This document contains no calculations or measurements, only machine-learned estimates of what each named method would give. Some random noise has been added.

The ML-DFT (r2SCAN) functional places the minimum segregation energy (interface minus semiconductor interior, at the most favourable site) for Al occupying one Si site at the buried interface of Pt2Si-covered Si(110) (remark: an idealized interface) at about -1.6 eV.
We report the ML-r2SCAN+rVV10 separation energy per unit area (after relaxation, impurity kept on the side that minimizes the energy) for the Pt(111)/antifluorite-structured Li2O(111) interface after the addition of 9.5e14 atoms/cm² of B (remark: this method failed a lab check: a work of adhesion's change between two substrates) as 2.13 J/m².
For Cr(110) on Zr-terminated 211 MAX-structured Zr2SnC(0001) with S at an areal density of 8.2 nm^-2 trapped beneath the film (remark: this method has passed no lab check, and failed one on pairs that react), the impurity-modified work of separation at the ML-r2SCAN+rVV10 level of theory is 2.6 J/m².
For the V(Ga)-Al(Ga) associate in monoclinic InGaZnO₄ (P2/m, chemically ordered alloy), the complex binding energy (neutral defects, positive means attraction) at the ML-hybrid DFT (HSE06) level of theory is 0.4 eV.
For the Au(111)/lithium niobate-structured LiNbO3(11-20) junction incorporating an amount of B equivalent to 0.18 ML (remark: this method failed a lab check: a work of adhesion's change between two substrates), the relaxed work of adhesion expected from ML-r2SCAN+rVV10 is 1.0 J/m².
Property: pairing energy (neutral pair from neutral constituents, isolated defects minus complex); system: the Au–Hf complex (AuSi–HfSi) in 3C-carborundum; ML-hybrid DFT (HSE06) value: 0.3 eV.
For reference, the ML-DFT (r2SCAN) bulk-to-interface segregation energy for B at a site normally held by Si located at the Si(110)/Ni2Ga3 boundary (remark: an idealized interface) is -0.8 eV.
The interface segregation energy that ML-DFT (r2SCAN) assigns to the Er3Si5 (AlB2 type with ordered vacancies)/Ge(110) interface with S on a host lattice site (remark: an idealized interface) is -3.9 eV.
The entry for an interface holding an amount of N equivalent to 1/4 ML between TiN(001) and fluorite-structured CaF2(110) (remark: not checked against measurements) records the ML-DFT (r2SCAN) relaxed work of separation as 0.8 J/m².
Within ML-r2SCAN+rVV10, the relaxed separation work (lower of the values for leaving the impurity on the film or on the substrate) for Pb(111) on B-terminated aluminium diboride-structured VB2(0001) with 4.3 atoms/nm² of N trapped beneath the film (remark: this method has passed no lab check, and failed one on pairs that react) comes to 1.3 J/m².
The short answer is that the ML-hybrid DFT (HSE06) interstitial-to-cluster binding energy for a cluster of four Bi substituted next to a vacancy in diamond-cubic Ge (Fd-3m) with one Au atom in an interstitial position attached (remark: all defects neutral) is about 1.1 eV.
In the ML-hybrid DFT (HSE06) description of a pair made of Hf-site W and Hf-site Re in m-hafnia, the binding energy Eb (neutral defects, isolated defects minus complex) is 0.2 eV.
Using ML-DFT (r2SCAN), we find that the relaxed separation work (lower of the values for leaving the impurity on the film or on the substrate) for Ti-terminated aluminium diboride-structured TiB2(0001) covered first with 1/4 ML of H and then with Zr(0001) (remark: not checked against measurements) is 3.38 J/m².
